Estimates from a network trained on simulations:

Within ML-HSE, monoclinic CuPb(PO4)2(0 1 0) in P21/m (from the bulk band edges) is found to have an ionization potential of 9.3 eV.

tetragonal Cs5KTiGeO7(1 0 3) in P4/mmm (from the bulk band edges) was studied in ML-r²SCAN+U, where its ionization potential equals 2.5 eV.

monoclinic BaZr(SbO4)2(0 0 1) in C2/m (from the bulk band edges) was studied in ML-HSE, where its ionization potential equals 5.8 eV.

triclinic Ba4Sr8Sb6O3(0 1 0) in P1 (from the bulk band edges) was studied in ML-r²SCAN+rVV10, where its ionization potential equals 2.7 eV.

monoclinic Cu2ZnSiTe2S2(0 0 1) in C2 (from the bulk band edges) was studied in ML-r²SCAN, where its ionization potential equals 5.0 eV.

Within ML-HSE, monoclinic YAl3O6(1 0 -1) in C2/c (from the bulk band edges) is found to have an ionization potential of 8.0 eV.

Within ML-r²SCAN+U, rhombohedral Mn5O8(21-31) in R-3 (from the bulk band edges) is found to have an ionization potential of 6.0 eV.

Within ML-HSE, monoclinic Mg4Zn6Ga5Ag5Te20(0 1 0) in Cc (from the bulk band edges) is found to have an ionization potential of 5.5 eV.

The (101) surface of Sr2CoHf2O7 in P-421m (from the bulk band edges) was studied in ML-HSE, where its ionization potential equals 5.2 eV.

monoclinic Li5TaO5(1 1 2) in C2/c (from the bulk band edges) was studied in ML-HSE, where its ionization potential equals 6.6 eV.

A (1 0 -1) slab of monoclinic Ca2MnV2O8(OH) in P21/m (from the bulk band edges) was studied in ML-r²SCAN+U, where its ionization potential equals 5.8 eV.

Within ML-HSE, rhombohedral Rb4K2CdP2Te(10-14) in R-3m (from the bulk band edges) is found to have an ionization potential of 2.6 eV.

monoclinic Y6Tl2SnPdF26(1 0 -1) in C2 (from the bulk band edges) was studied in ML-r²SCAN, where its ionization potential equals 7.1 eV.

tetragonal Ac3Ta2N5Se2(1 0 3) in I4/mmm (from the bulk band edges) was studied in ML-HSE, where its ionization potential equals 4.7 eV.

The (10-1) surface of LaTa3O9 in P21/m (from the bulk band edges) was studied in ML-r²SCAN, where its ionization potential equals 6.5 eV.

Within ML-HSE, rhombohedral PdMgF6(01-12) in R-3 (from the bulk band edges) is found to have an ionization potential of 11.2 eV.